These calculated values have been blurred a little, so none is exact

## polar orthorhombic HfO2, C_O-Mg_Hf pair
approximate HSE06 results
binding energy for C_O(+3) + Mg_Hf(-2) → C_O–Mg_Hf(+1): 2.89 eV